Compound  Space group  System  Theory  Remark  Result
monoclinic TaY₅Ba₄O₁₄(001) slab  C2/m  from the bulk band edges  ML-r²SCAN  -  ionization potential 3.6 eV
melt-quenched amorphous B (3.254 g/cc)  -  -  ML-r²SCAN+rVV10  a learned potential made the glass  Young's modulus 581 GPa
Pm-3n W(110) on R-3m KNdTe2(10-14)  -  -  ML-r²SCAN+rVV10  this method failed a lab check  work of separation 1.7 J/m²
orthorhombic TaInBa₄O₈(021) slab  Cmmm  from the bulk band edges  ML-r²SCAN  -  ionization potential 3.9 eV
crystalline HfTiC₂/a-Al₂O₃ gate stack, with 4.5 interfacial O atoms per nm²  -  -  ML-r²SCAN  a learned potential made the glass; this method failed a lab check  effective work function 3.6 eV
Cd(0001) coating on PbO(001) (litharge structure)  -  -  ML-r²SCAN+rVV10 with HSE06 band edges  -  electron barrier 0.8 eV
melt-quenched amorphous Te₀.₅₅Zr₀.₂₁Zn₀.₁₅Al₀.₀₉O₁.₈₁  -  -  ML-r²SCAN  a learned potential made the glass  static dielectric constant 17
monoclinic InLa₄Ge  P2₁/m  Ge vacancy migration, path: the easiest  ML-r²SCAN on a learned potential's paths  -  migration barrier 1.6 eV
triclinic Y₇O₁₃  P1̄  -  ML-HSE06  -  electron effective mass 6 m_e
monoclinic Rh₂Ir₃Ag₁₅Cd₁₀Se₃₀  C2/m  -  ML-r²SCAN  -  plasma frequency 1.4 eV
orthorhombic MnRb₂TeS  Ibam  -  ML-HSE06  -  electronic permittivity 4.0
Pt(Tl) alloy at 850 K  -  -  ML-r²SCAN  -  free energy of segregation to grain boundaries -0.4 eV
bcc Nb(110) on top of hexagonal ZnS(0001)A  -  -  ML-r²SCAN+rVV10  this method failed a lab check  work of separation 2.5 J/m²
tetragonal Ag₃Ir₂  I4/mmm  -  ML-r²SCAN  -  resistivity at 300 K 9 μΩ cm
Zn0.4375Cd0.5625Se/CdS0.9375Te0.0625 on InP(001)  -  -  ML-HSE06 with spin–orbit coupling  this method failed a lab check  electron barrier from the first layer into the second -0.2 eV
apatite-type Ba₁₀P₆O₂₄S(0001) slab  -  from the bulk band edges  ML-r²SCAN  -  ionization potential 3.7 eV
C16H12Cu2MgI4N2S  C2/c  -  ML-r²SCAN+rVV10  -  predicted band gap 1.5 eV
orthorhombic Mg₃B₂N₄  Pnna  300 K  ML-r²SCAN  -  isotopically pure lattice thermal conductivity 7 W/(m K)
NaScO2  I-43m  -  ML-r²SCAN  without LO-TO splitting  highest zone-center phonon 555 cm-1
C40 NbGe₂(101̄0) on top of orthorhombic Ti₆Ge₅(110)  -  -  ML-r²SCAN+rVV10  this method failed a lab check  work of separation 3.2 J/m²
amorphous Ta46Ni40Bi14 oxide  -  -  ML-r²SCAN with HSE06's shift  a learned potential made the glass; this method failed a lab check  predicted Tauc gap 4.3 eV
Y15Sc3CoPd6Pb2  Immm  -  ML-r²SCAN  -  shear modulus 29 GPa
melt-quenched amorphous Sn₀.₆₁Si₀.₁₉Hf₀.₁₁Zn₀.₀₉O₁.₉₁  -  -  ML-r²SCAN+rVV10  a learned potential made the glass  density 6.0 g/cm³
triclinic Ga₂BaO₄  P1̄  O vacancy migration, ion charge: 2, path: the easiest  ML-r²SCAN on a learned potential's paths  -  migration barrier 0.7 eV
Ba₀.₅Sr₀.₅Zr₀.₂₅Sn₀.₇₅O₃/KNbO₃ heterojunction, pseudomorphic on SrTiO₃(001)  -  -  an ML model of a dielectric-dependent hybrid with spin–orbit coupling  this method failed a lab check  hole barrier from the first layer into the second -0.4 eV
monoclinic NpTlNaTe₃(001) slab  P2₁/m  -  an ML model of the study of adsorption in HSE06 (starting from r²SCAN's structures)  -  adsorption energy of O by HSE06 1.4 eV
Mn2S3OF  C2/m  -  ML-r²SCAN  -  bulk modulus 52 GPa
rhombohedral GeSb₂Te₄(0001) on top of cubic RuAl(110), fit 2  -  -  ML-r²SCAN+rVV10  this method failed a lab check  work of separation 1.7 J/m²
rhombohedral Mg₃CaRb₇OF₁₃  R3̄m  300 K  ML-r²SCAN  -  isotopically pure lattice thermal conductivity 1.5 W/(m K)
CdAl3Sb5  P63/mmc  -  ML-r²SCAN+rVV10  -  bulk modulus 48 GPa
Re(0001) coating on Na₂O(110) (antifluorite structure)  -  -  ML-r²SCAN+rVV10  this method failed a lab check  work of separation 1.3 J/m²
orthorhombic Ag₈Zr₂₄CN₇  Cmcm  neutral vacancy on the N sublattice, at the N-rich extreme  ML-r²SCAN  -  formation energy 4.3 eV